Properties predicted by machine learning (not calculations)

rhombohedral TlAg(BiF4)2 in R-3, No. 148 by ML-r²SCAN + SOC -> conduction spin splitting 0.0 meV
monoclinic TlCa3F7 (thallium calcium fluoride) in C2/m, No. 12 by ML-r²SCAN + SOC -> conduction spin splitting 0.0 meV
Si18H12FAsO3 in P-1 by ML-r²SCAN + SOC -> conduction spin splitting 0.0 meV
monoclinic InPSe2S2 in C2, No. 5 by ML-r²SCAN + SOC -> conduction spin splitting 0.2 meV
rhombohedral Ac3RhS6 (actinium rhodium sulfide) in R-3, No. 148 by ML-r²SCAN + SOC -> conduction spin splitting 0.0 meV
triclinic Na4Sn4(C2O4)3Te6 in P-1, No. 2 by ML-r²SCAN + SOC -> conduction spin splitting 0.0 meV
monoclinic ZnNiP2S6 in C2, No. 5 by ML-r²SCAN + SOC -> conduction spin splitting 3.2 meV
orthorhombic C15H6CuN7S in Pmn21, No. 31 by ML-r²SCAN + SOC -> conduction spin splitting 0.0 meV
orthorhombic CsH2PO4 in Fdd2, No. 43 by ML-r²SCAN + SOC -> conduction spin splitting 0.0 meV
monoclinic BiAlHfO5 (bismuth aluminum hafnium oxide) in C2/c, No. 15 by ML-r²SCAN + SOC -> conduction spin splitting 0.0 meV
tetragonal FrCsS (francium cesium sulfide) in P4/nmm, No. 129 by ML-r²SCAN + SOC -> conduction spin splitting 0.0 meV
C10H20ClNO3 in Cc by ML-r²SCAN + SOC -> conduction spin splitting 0.0 meV
rhombohedral Ba2PF in R3m, No. 160 by ML-r²SCAN + SOC -> conduction spin splitting 0.0 meV
tetragonal Ga8Si4TeSe2S in I-4, No. 82 by ML-r²SCAN + SOC -> conduction spin splitting 0.1 meV
trigonal HgZn4Te5 (mercury zinc telluride) in P3m1, No. 156 by ML-r²SCAN + SOC -> conduction spin splitting 0.1 meV
trigonal K2RbSb2F9 in P-3m1, No. 164 by ML-r²SCAN + SOC -> conduction spin splitting 0.0 meV
orthorhombic ZnRh2SiS6 in Imma, No. 74 by ML-r²SCAN + SOC -> conduction spin splitting 0.0 meV
CeS2 in P21/c by ML-r²SCAN + SOC -> conduction spin splitting 0.0 meV
monoclinic Sn14H14BrTa3O2 in P21, No. 4 by ML-r²SCAN + SOC -> conduction spin splitting 20.2 meV
SrY2Te4 in R-3m by ML-r²SCAN + SOC -> conduction spin splitting 0.0 meV
elpasolite Cs2NaEuF6 by ML-r²SCAN + SOC -> conduction spin splitting 0.0 meV
monoclinic Na2In2Se3S in C2, No. 5 by ML-r²SCAN + SOC -> conduction spin splitting 0.0 meV
K3Mg2Br5Cl2 in I4/mmm by ML-r²SCAN + SOC -> conduction spin splitting 0.0 meV
triclinic C17H10CsF5Te4O2 in P-1, No. 2 by ML-r²SCAN + SOC -> conduction spin splitting 0.0 meV